Estimates for ideal, clean interfaces

orthorhombic phosphorus pentoxide (100)/Nowotny–Juza lithium zinc phosphide (110) by ML-r²SCAN+rVV10 → ideal work of separation (W_sep) 0.47 J m-2
C11b TaNi2(112)/tantalum nitride (11-20) [P-62m] by ML-r²SCAN+rVV10 → ideal work of separation (W_sep) 3.37 J m-2
ζ-Fe2N-type ditungsten carbide (101)/trigonal praseodymium oxysulfide (0001) by ML-r²SCAN+rVV10 (remark: this method failed a lab check: work of separation) → ideal work of separation (W_sep) 2.06 J m-2
cubic perovskite potassium tantalate (110)/orthorhombic silver copper sulfide (010) by ML-r²SCAN+rVV10 → ideal work of separation (W_sep) 0.71 J m-2
L12 trinickel silicide (110)/monoclinic vanadium pentoxide (001) by ML-r²SCAN+rVV10 (remark: this method failed a lab check: work of separation) → ideal work of separation (W_sep) 1.93 J m-2
monoclinic niobium ditelluride (10-1)/CuAu-type NbIr(101) by ML-r²SCAN+rVV10 → ideal work of separation (W_sep) 1.6 J m-2
hexagonal Nb3S4(11-20)/cubic LaPb3(100) by ML-r²SCAN+rVV10 → ideal work of separation (W_sep) 1.25 J m-2
orthorhombic Sr2Sn(001)/tetragonal Cs2HgO2(001) by ML-r²SCAN+rVV10 → ideal work of separation (W_sep) 0.61 J m-2
cubic scandium monosulfide (100)/orthorhombic chromium monoboride (111) by ML-r²SCAN+rVV10 → ideal work of separation (W_sep) 2 J m-2
NaCl-type gadolinium antimonide (100)/orthorhombic chrome carbide (001) by ML-r²SCAN+rVV10 → ideal work of separation (W_sep) 2.77 J m-2
Pm-3m TmMg(110) on Pm-3m Mg3NF3(100) by ML-r²SCAN+rVV10 (remark: this method failed a lab check: work of separation) → ideal work of separation (W_sep) 1.19 J m-2
MgCu2-type YPt2(110)/orthorhombic scandium monogermanide (001) by ML-r²SCAN+rVV10 → ideal work of separation (W_sep) 3.08 J m-2